compound	symmetry	method	N(E<sub>F</sub>) [per eV per atom]
orthorhombic La<sub>2</sub>ScIr<sub>4</sub>Ga<sub>3</sub>	Pmmm, orthorhombic	ML-r²SCAN	0.482
tetragonal SmNa	P4/mmm, tetragonal	ML-r²SCAN	0.97
orthorhombic CoNi<sub>2</sub>Zn<sub>3</sub>	Pmmn, orthorhombic	ML-r²SCAN	0.364
tetragonal LaHfTaIr<sub>2</sub>	I-4m2, tetragonal	ML-r²SCAN	0.576